The following values are all machine-learning estimates of the named functional's results, rather than calculations or measurements. Some random noise has been added.

Estimated incremental binding energy (separate cluster and interstitial minus the combined complex, all neutral) for the complex formed when Co at an interstitial site joins the vacancy-dopant cluster As2V in diamond-cubic Ge (Fd-3m) (ML-estimated HSE06): 3.1 eV.
For the binding energy (positive means attraction) for neutral defects of C on Ge's site next to O on Ge's site in diamond-cubic Ge (Fd-3m), ML-estimated HSE06 yields 0.5 eV.
When the Cr-Sb pair (Cr(Si)–Sb(Ge)) in zincblende SiGe (modeled as an ordered alloy) is treated with ML-estimated HSE06, the binding energy (positive if they attract) (between neutral defects) is 1.7 eV.
Within the ML-estimated HSE06 approximation, the binding energy (positive if they attract) (between neutral defects) for Pd on Ge's site next to interstitial Ni in diamond-cubic Ge (Fd-3m) takes the value about 1.7 eV.
Evaluating the association energy (neutral defects, positive means attraction) for the C_i–F_Si center in zincblende SiGe (atomically ordered alloy) with ML-estimated HSE06 gives 2.4 eV.
In the ML-estimated HSE06 description of a vacancy decorated with four S on adjacent substitutional sites in diamond cubic silicon (No. 227) with the F interstitial attached, the attachment energy (one extra neutral interstitial joining a neutral cluster, positive if bound) is 1.5 eV.
When a cluster of three Ga and one Bi substituted next to a vacancy in silicon-I is treated with ML-estimated HSE06, the total neutral-cluster binding energy is 6.2 eV.
We consider a monovacancy with two S substituted in its first shell in diamond cubic elemental silicon after capturing a single Cu interstitial (remark: all defects neutral), for which the ML-estimated HSE06 stepwise interstitial binding energy is about 2.7 eV.
Next is Cd on Si's site next to Zr on Ge's site in zinc-blende SiGe (F-43m, an ordered alloy), where ML-estimated HSE06 puts the binding energy (positive if they attract) (between neutral defects) at 0.7 eV.
